At the ML-r2SCAN+rVV10 level, glassy SnO2-Ta2O5-SiO2-HfO2 (19.9 mol% SiO2, 10.5 mol% Ta2O5 and 8.8 mol% HfO2, balance SnO2) (remark: a learned potential made the glass) shows a mass density of 6.3 g/cc.

According to ML-r2SCAN meta-GGA, amorphous Fe69Te31 oxide (remark: a learned potential made the glass) has a dielectric constant κ (static) of 17.

At the ML-r2SCAN meta-GGA level, glassy Sb51Ge30Si19 (remark: a learned potential made the glass) shows a dielectric constant κ (static) of 25.

According to ML-r2SCAN meta-GGA, AsOY2 (R-3m) has a plasma frequency ω_p of 4.1 eV.

According to ML-GW (G0W0@r2SCAN), As12Be6Ca9P4Tl6 (Pmma) has an estimated band gap E_g of 0.7 eV.

According to ML-r2SCAN meta-GGA, KNa2Cl3·2H2O (C2/c) (remark: without LO-TO splitting) has a highest phonon wavenumber at q = 0 (without LO–TO splitting) of 3697 cm-1.

According to ML-r2SCAN meta-GGA, BIr3Sr (I4mm) has a plasma frequency ω_p of 3.8 eV.

According to ML-HSE06 hybrid DFT, DyAgGe (Pnma) (remark: 4f levels left out) has an estimated band gap E_g of 0.0 eV.

At the ML-r2SCAN+rVV10 level, HfI6Li2 (Immm) shows a m_e* of 1.4 m_e.

At the ML-r2SCAN with HSE06 band edges level, Mg on the Ga site in BaGaNdO4 (P2_12_12_1) (remark: further charges may be stable; 4f levels left out) shows an acceptor ionization energy (0/-1) of 1.1 eV.

According to ML-r2SCAN+rVV10 with HSE06 band edges, a film of rhombohedral NaNO3(10-14) on orthorhombic BaNb2O6(010) has a valence-band offset (NaNO3 minus BaNb2O6) of -0.5 eV.

According to ML-r2SCAN meta-GGA, Lu2N2Ta3V2 (P1) has a bulk modulus B of 167 GPa.

At the ML-HSE06 + spin-orbit coupling level, the GaSb/In0.0625Ga0.9375As0.3125Sb0.6875 heterojunction, coherently strained to (001)-oriented InP (remark: this method failed a lab check) shows a conduction-band offset (In0.0625Ga0.9375As0.3125Sb0.6875 minus GaSb) of -0.3 eV.

According to ML-r2SCAN with hybrid band edges, an a-B0.9Sc0.1O1.5/GaN stack (remark: a learned potential made the glass; this method failed a lab check) has an electron tunneling barrier of 4.4 eV.

At the ML-RPBE level, the (111) surface of Al2O3 (Ia-3) shows a ΔE_ads(CO) at the RPBE level of -0.4 eV.

According to ML-r2SCAN+U, Ni2O12RuSr6 (C2/m) has an estimated band gap E_g of 0.0 eV.

At the ML-r2SCAN meta-GGA level, Ge2LaZn2 (I4/mmm) shows a plasma frequency ω_p of 5.3 eV.

According to ML-r2SCAN on a learned potential's paths, Sr migration by the vacancy mechanism in SrBe2O3 (Cmmm) (charge: 2, path: the easiest) has a migration energy ΔE_m of 2.6 eV.

According to ML-r2SCAN meta-GGA, Ir2PrZn4 (P4/n) has a plasma frequency ω_p of 4.0 eV.

According to ML-r2SCAN meta-GGA, Ag6Cu6Ga2PdPt (Pm-3) has a formation energy of -0.1 eV atom⁻¹.

According to ML-r2SCAN meta-GGA, Ac2HfN6P2(0001) (R-3m) has an ionisation energy of 3.2 eV.

At the ML-r2SCAN with HSE06's shift level, glassy SiO2-La2O3-ZrO2 (27.9 mol% ZrO2 and 16.3 mol% La2O3, balance SiO2) (remark: a learned potential made the glass; this method failed a lab check) shows an estimated optical band gap E_g from the Tauc plot of 5.8 eV.

At the ML-r2SCAN+rVV10 level, Immm RbO(011) on R-3m NaInSe2(10-14) (remark: this method failed a lab check) shows a work of separation of 0.3 J/m^2.

According to ML-r2SCAN with hybrid band edges, an a-Pr0.8Zr0.2O1.6/GaN stack (remark: a learned potential made the glass; this method failed a lab check; 4f levels left out) has an electron tunneling barrier of 1.6 eV.